Surrogate-model predictions

- Fm-3m NaCl(110) grown on F-43m NdPdBi(110): estimated r2SCAN+rVV10 work of separation 0.56 J/m²
- Pm-3m ScPd3(110) grown on P21/m Ta2Se3(10-1): estimated r2SCAN+rVV10 work of separation 1.53 J/m²
- Pm-3m Cu3Au(100) grown on Pm-3m LaPb3(100): estimated r2SCAN+rVV10 work of separation 2.12 J/m²
- P4mm BaTiO3(100) grown on I-42m Cu2HgGeS4(001): estimated r2SCAN+rVV10 work of separation 0.87 J/m²
- I222 Ag2BaSnS4(001) on F-43m CdTe(110): estimated r2SCAN+rVV10 work of separation 0.34 J/m²
- Im-3m Na(110) grown on Pnma BaI2(101): estimated r2SCAN+rVV10 (remark: this method failed a lab check: work of separation) work of separation 0.31 J/m²
- I41/amd Sn(101) grown on P63/mmc Sr(10-10): estimated r2SCAN+rVV10 work of separation 1.69 J/m²
- P63/mmc Ta2AlC(0001) grown on P-3m1 CaI2(0001): estimated r2SCAN+rVV10 (remark: this method failed a lab check: work of separation) work of separation 0.43 J/m²
- P6/mmm ThIr5(0001) on Pm-3m HoTl(100): estimated r2SCAN+rVV10 work of separation 4.81 J/m²
- R-3m Sr3V2O8(01-12) grown on P42/n Ag4SiO4(101): estimated r2SCAN+rVV10 work of separation 0.92 J/m²
- Im-3m Na(100) grown on Cmcm CaAg(010): estimated r2SCAN+rVV10 work of separation 0.61 J/m²
- Pm-3m NdZn(110) grown on Pbcn Rh2O3(100): estimated r2SCAN+rVV10 (remark: this method failed a lab check: work of separation) work of separation 3.65 J/m²
- Fm-3m Al(111) grown on Pnma PbBr2(100): estimated r2SCAN+rVV10 (remark: this method failed a lab check: work of separation) work of separation 0.31 J/m²
- Pm-3m LaCd(100) grown on R-3m Al4C3(0001): estimated r2SCAN+rVV10 (remark: this method failed a lab check: work of separation) work of separation 1.41 J/m²
- Fm-3m La(111) grown on C2/m AlNbO4(20-1): estimated r2SCAN+rVV10 (remark: this method failed a lab check: work of separation) work of separation 2.27 J/m²
- NiAl(110) on MgTiO3(0001) (ilmenite structure): estimated r2SCAN+rVV10 (remark: this method failed a lab check: a work of adhesion's change between two substrates) work of separation 0.71 J/m²
- Pm-3m FeRh(100) grown on P-3m1 La2O3(01-11): estimated r2SCAN+rVV10 (remark: this method failed a lab check: work of separation) work of separation 1.83 J/m²
- Pnma Cr3C(010) grown on Pnma Pt2Ge3(001): estimated r2SCAN+rVV10 work of separation 3.99 J/m²
- P63/mmc Tb(0001) grown on Pm-3m ZrIr3(111): estimated r2SCAN+rVV10 work of separation 4.14 J/m²
- I4/mcm Ta5Si3(110) grown on Pm-3m LaMg(110): estimated r2SCAN+rVV10 work of separation 2.76 J/m²
- Fm-3m VN(100) grown on Pm-3m PdCu3(110): estimated r2SCAN+rVV10 work of separation 2.04 J/m²
- Pm-3m YbHg(111) grown on Fm-3m Mg2Si(110): estimated r2SCAN+rVV10 (remark: this method failed a lab check: work of separation) work of separation 1.62 J/m²
- P63/mmc Re(10-10) grown on I4/mmm MoSi2(101): estimated r2SCAN+rVV10 work of separation 4.38 J/m²
- Fe(110) on top of K-terminated KMgF3(001) (cubic perovskite structure): estimated r2SCAN+rVV10 (remark: this method failed a lab check: a work of adhesion's change between two substrates) work of separation 0.27 J/m²